ML estimates for possibly hypothetical materials

* HfMo$_{2}$ on F-terminated diamond(001): ML-r2SCAN with HSE06 band edges (remark: this method failed a lab check) E$_{c}$ − E$_{F}$ at the interface 0.64 eV
* hexagonal HfNbN$_{2}$(10$\bar{1}$2) [P6$_{3}$/mmc, hexagonal]: ML-r2SCAN meta-GGA workfunction 3.70 eV
* Rb3Pm12TlN4 [P4/nmm, #129], (001) face: ML-r2SCAN meta-GGA workfunction 2.12 eV
* monoclinic NbCo$_{2}$B(001) [P2$_{1}$/c, monoclinic]: ML-r2SCAN meta-GGA specific surface energy 3.23 J/m²
* ZrTe$_{2}$ contact to 1L-PtTe$_{2}$: ML-r2SCAN+rVV10 with HSE06 band edges (remark: this method failed a lab check) E$_{c}$ − E$_{F}$ at the interface 0.88 eV
* monoclinic MgAs$_{4}$ [P2$_{1}$/c, monoclinic], arsenic vacancy: ML-DD-RSH-CAM (remark: further charges may be stable) trap level E$_{t}$ − E$_{v}$ (0/+) 0.36 eV
* FePd(100) [P4/mmm] on top of Nb$_{3}$B$_{2}$(100) [P4/mbm]: ML-r2SCAN+rVV10 (remark: this method failed a lab check) ideal work of separation 4.61 J/m²
* orthorhombic Be$_{24}$Al$_{5}$C$_{12}$N$_{5}$ [Cmce, orthorhombic]: ML-r2SCAN meta-GGA shear modulus G 193 GPa